Estimated by a model fitted to DFT

α-Al2O3 (space group R-3c), Ga on O's site next to Te on O's site / ML-predicted HSE06 (remark: shallow levels aren't counted) / +5/+3 charge-state transition energy above the VBM: 1.6 eV
polar orthorhombic HfO2, nearest-neighbour pair of Se substituting for O and the W-on-Hf substitution / surrogate HSE06 (remark: shallow levels aren't counted) / E(+2/+1) − E_VBM: 3.09 eV
4H-SiC, F_C-C_i complex / estimated HSE06 (remark: shallow levels aren't counted) / ε(0/-1) referenced to the valence band edge: 2.63 eV
HfZrO4 (space group Pc), 1NN complex of substitutional Al on the Zr site with Sr on the Hf sublattice, an ordered alloy / surrogate HSE06 (remark: shallow levels aren't counted) / E(-1/-3) − E_VBM: 1.82 eV
rock-salt MgO, N on the O sublattice and S occupying one O site on neighbouring sites / ML-HSE06 (remark: shallow levels aren't counted) / +2/+1 ionization level above the VBM: 0.96 eV
zinc-blende BAs, complex of substitutional Si on the B site and a single K interstitial at nearest-neighbour separation / surrogate HSE06 (remark: shallow levels aren't counted) / thermodynamic charge transition level (+2/0) from the valence band: 1.63 eV
wurtzite GaN, Hf_Ga substitutional defect as a nearest neighbour of a vacancy left by a missing Ga atom / estimated HSE06 (remark: shallow levels aren't counted) / (0/-1) level measured from the valence band maximum: 1.38 eV
rutile GeO2, Ge on O's site next to W on Ge's site / surrogate HSE06 (remark: shallow levels aren't counted) / thermodynamic +4/+2 level above the valence band: 1.13 eV
low quartz (SiO2), Ge atom occupying a Si site paired with K replacing a Si atom / estimated HSE06 (remark: shallow levels aren't counted) / transition level above valence band (-1/-2): 3.39 eV
sinoite (Si2N2O), F_N-Be_i complex / ML-predicted HSE06 (remark: shallow levels aren't counted) / +2/+1 charge-state transition energy above the VBM: 3.11 eV
β-Si3N4, nearest-neighbor pair of C on the Si site and C replacing a N atom / surrogate HSE06 (remark: shallow levels aren't counted) / transition level for +1/0 relative to the VBM: 1.88 eV
cubic GaAs, nearest-neighbour configuration of Si on the Ga sublattice and F at a site normally held by As / ML-predicted HSE06 (remark: shallow levels aren't counted) / ε(+1/-1) above the valence band maximum: 0.96 eV
cubic CaF2, one B atom in place of a host Ca atom and the I-on-F substitution side by side / ML-HSE06 (remark: shallow levels aren't counted) / -1/-2 ionization level above the VBM: 8.87 eV
β-Ga2O3 (space group C2/m), nearest-neighbour configuration of an interstitial Li atom and interstitial F / ML-HSE06 (remark: shallow levels aren't counted) / +1/0 ionization level above the VBM: 0.85 eV
wurtzite AlN, Mn on Al's site next to Y on Al's site / ML-predicted HSE06 (remark: shallow levels aren't counted) / ε(0/-1) referenced to the valence band edge: 2.44 eV
hafnon, HfSiO4, Al_Si-Be_Si complex / surrogate HSE06 (remark: shallow levels aren't counted) / transition level for -2/-3 relative to the VBM: 2.25 eV